ML-r2SCAN predicts that the (01-12) surface of Pb(CO3)2 in R-3 (from the bulk band edges) has an ionisation energy of 8.59 eV.

ML-HSE06 gives the (110) surface of AgBSe2 in P-1 (from the bulk band edges) an ionisation energy of 5.73 eV.

ML-r2SCAN gives the (100) surface of Li2CaTiO4 in Pnma (from the bulk band edges) an ionisation energy of 5.37 eV.

ML-HSE06 predicts that the (102) surface of ordered Mg0.25Zn0.75Te in I-42m (from the bulk band edges) has an ionisation energy of 5.82 eV.

ML-r2SCAN predicts that the (201) surface of Gd2Ti4O11 in C2/c (from the bulk band edges) has an ionisation energy of 7.32 eV.

ML-r2SCAN gives the (111) surface of ZnHf2S5 in Cmcm (from the bulk band edges) an ionisation energy of 6.07 eV.

ML-HSE06 predicts that the (12-30) surface of La2I3Cl3 in P-6 (from the bulk band edges) has an ionisation energy of 7.26 eV.

ML-r2SCAN gives the (130) surface of VSe in Cmcm (from the bulk band edges) an ionisation energy of 4.49 eV.

ML-HSE06 predicts that the (10-1) surface of Sb2S3 in C2/m (from the bulk band edges) has an ionisation energy of 5.70 eV.

ML-r2SCAN gives the (11-20) surface of Ga2(CN2)3 in R-3c (from the bulk band edges) an ionisation energy of 7.54 eV.

ML-HSE06 gives the (010) surface of LaO3 in Aea2 (from the bulk band edges) an ionisation energy of 6.10 eV.

ML-r2SCAN+U predicts that the (11-1) surface of MgCrSi2O6 in C2/c (from the bulk band edges) has an ionisation energy of 4.62 eV.

ML-r2SCAN+rVV10 gives the (001) surface of LiAl3P2Se2 in P-4m2 (from the bulk band edges) an ionisation energy of 4.12 eV.

ML-r2SCAN predicts that the (100) surface of SrSnF6 in Fm-3m (from the bulk band edges) has an ionisation energy of 10.33 eV.

ML-r2SCAN gives the (011) surface of PrMoO4Cl in P21/c (from the bulk band edges) (remark: 4f levels left out) an ionisation energy of 7.98 eV.

ML-HSE06 predicts that the (10-11) surface of SrBi2O6 in P-31m (from the bulk band edges) has an ionisation energy of 8.48 eV.

ML-HSE06 gives the (111) surface of Li2NpSe3 in Cmmm (from the bulk band edges) an ionisation energy of 5.71 eV.

ML-r2SCAN gives the (100) surface of Na3Al9IrPd3F42 in Pmn21 (from the bulk band edges) an ionisation energy of 7.99 eV.

ML-r2SCAN+U predicts that the (11-20) surface of LaMnSbO6 in P312 (from the bulk band edges) has an ionisation energy of 7.43 eV.

ML-r2SCAN predicts that the (11-23) surface of Ba4ThO6 in R-3c (from the bulk band edges) has an ionisation energy of 3.37 eV.

ML-HSE06 gives the (001) surface of YAgGe2Se4 in P2/m (from the bulk band edges) an ionisation energy of 4.65 eV.

ML-r2SCAN gives the (10-10) surface of Ba5Ru2O10 in P63/mmc (from the bulk band edges) an ionisation energy of 3.02 eV.

ML-HSE06 predicts that the (120) surface of Pu(OH)F in P212121 (from the bulk band edges) has an ionisation energy of 5.00 eV.

ML-r2SCAN predicts that the (110) surface of AuHg2GaS4 in Pmn21 (from the bulk band edges) has an ionisation energy of 5.61 eV.

ML-HSE06 gives the (010) surface of B2S3 in Cc (from the bulk band edges) an ionisation energy of 6.37 eV.

ML-r2SCAN+rVV10 gives the (10-2) surface of Sb3PTe6 in P21/m (from the bulk band edges) an ionisation energy of 4.63 eV.

ML-HSE06 gives the (010) surface of CdZn2Te3 in Cc (from the bulk band edges) an ionisation energy of 5.65 eV.

ML-HSE06 predicts that the (100) surface of BeAlON in Pca21 (from the bulk band edges) has an ionisation energy of 6.69 eV.

ML-r2SCAN gives the (01-12) surface of B3AlO6 in R-3 (from the bulk band edges) an ionisation energy of 8.62 eV.

ML-r2SCAN predicts that the (001) surface of FeAsO4 in P21/m (from the bulk band edges) has an ionisation energy of 8.50 eV.

ML-HSE06 predicts that the (11-1) surface of YCO in C2/m (from the bulk band edges) has an ionisation energy of 6.71 eV.

ML-r2SCAN predicts that the (01-12) surface of Gd2Zn3Sn3O12 in R-3 (from the bulk band edges) has an ionisation energy of 6.18 eV.